{"compound": "Y(0001)/1L-arsenene junction", "method": "ML-r2SCAN+rVV10", "work of separation without relaxation [J/m2]": 4.03}